Estimated by a model fitted to DFT

rutile GeO2 (space group P42/mnm), N_O-Cu_i pair; ML-HSE06; binding energy (positive if they attract) (N_O(0) + Cu_i(+3) → N_O–Cu_i(+3)): 0.46 eV
HfZrO4 (space group Pc), P_Hf-V_O pair, an ordered alloy; ML-HSE06; charge-conserving binding energy for P_Hf(-1) + v_O(0) → P_Hf–v_O(-1): 1.13 eV
monoclinic ZrO2, Mg on the Zr sublattice and the As-on-Zr substitution on neighbouring sites; ML-HSE06; binding energy for As_Zr(+1) + Mg_Zr(-2) → As_Zr–Mg_Zr(-1): 0.72 eV
monoclinic Ga2O3, nearest-neighbour pair of an extra Ga atom between lattice sites and Nb substituting for Ga; ML-estimated HSE06; pair binding energy at total charge +5: -1.58 eV
hexagonal GaN, In_Ga-Sn_Ga complex; estimated HSE06; fixed-charge binding energy for In_Ga(0) + Sn_Ga(+1) → In_Ga–Sn_Ga(+1): -0.02 eV
cubic InP (space group F-43m), complex of Mg replacing an In atom and Ti substituting for In; ML-HSE06; charge-neutral pair binding energy: 1.33 eV
wurtzite ZnO, copper replacing a zinc atom next to a Cu_i interstitial; ML-predicted HSE06; pair binding energy for a Fermi level at the valence band's top: 0.24 eV
3C-SiC, Cl_C substitutional defect and S occupying one Si site on neighbouring sites; ML-HSE06; defect-pair binding energy for Cl_C(+1) + S_Si(+1) → Cl_C–S_Si(+2): 1.61 eV
quartz (SiO2) (space group P3221), F occupying one O site next to the K_i defect; ML-predicted HSE06; energy gain upon F_O(-1) + K_i(+1) → F_O–K_i(0): 1.78 eV
Ge-I, Be on Ge's site next to Bi on Ge's site; estimated HSE06; energy released by the reaction Be_Ge(-2) + Bi_Ge(+1) → Be_Ge–Bi_Ge(-1): 0.83 eV
zinc-blende ZnSe, C on Zn's site next to N on Se's site; ML-estimated HSE06; binding energy associated with C_Zn(+2) + N_Se(-1) → C_Zn–N_Se(+1): 1.62 eV
tetragonal rutile SnO<sub>2</sub>, interstitial vanadium atom next to an interstitial Cu atom; estimated HSE06 hybrid DFT; pairing energy for Fermi energy at the conduction band edge (isolated defects minus complex): 0.94 eV
zircon-type HfSiO4, Nb_Hf-Cu_i pair; ML-HSE06; binding energy, neutral complex from neutral partners: 2.39 eV
α-Al2O3, C_Al-Na_Al pair; ML-estimated HSE06; pair binding energy (C_Al(+2) + Na_Al(+1) → C_Al–Na_Al(+3)): 0.98 eV
rutile (TiO2), nearest-neighbor pair of substitutional Zr on the Ti sublattice and Fe in place of one Ti atom; surrogate HSE06; Fermi-level-dependent binding energy at the host's own trapped hole's level: 0.1 eV
cubic diamond (C), F atom at an interstitial site beside Be in place of one C atom; surrogate HSE06; complex binding energy for total charge 0: 3.48 eV
Si2N2O (space group Cmc21), Mo occupying one Si site adjacent to the Cl interstitial; estimated HSE06; defect-pair binding energy for Mo_Si(-2) + Cl_i(-1) → Mo_Si–Cl_i(-3): 0.05 eV
ceria (CeO2), F_i interstitial paired with a Mn_i interstitial; estimated HSE06; binding energy of the pair in charge state -2: 0.29 eV
rock-salt MgO, Ge on Mg's site next to interstitial H; ML-predicted HSE06; binding energy (positive if they attract) (between neutral defects): 1.65 eV
diamond cubic Si, one Na atom in an interstitial position and the N_Si substitutional defect side by side; ML-HSE06; stabilization energy of the pair in N_Si(-1) + Na_i(+1) → N_Si–Na_i(0): 1.16 eV
rhombohedral LaAlO3, C_Al-Fe_i pair; estimated HSE06; Fermi-level-dependent binding energy at the conduction band's bottom: 1.94 eV
wurtzite AlN, single O atom replacing N and the Co interstitial on neighbouring sites; ML-HSE06; binding energy (positive if they attract) (O_N(+1) + Co_i(-1) → O_N–Co_i(0)): 1.53 eV
CuAu-I ordered InGaAs2 (space group P-4m2), Fe replacing a Ga atom next to interstitial O, an ordered alloy; surrogate HSE06; binding energy (positive if they attract) (between neutral defects): 0.16 eV
bixbyite Sc2O3, C on the O sublattice paired with substitutional W on the Sc site at nearest-neighbour distance; ML-HSE06; binding energy (positive if they attract) (C_O(+1) + W_Sc(+2) → C_O–W_Sc(+3)): 1.32 eV